C5H16Br2O9P2Zn (#2); ML-r2SCAN+rVV10; electron effective mass m*: 4.6 mₑ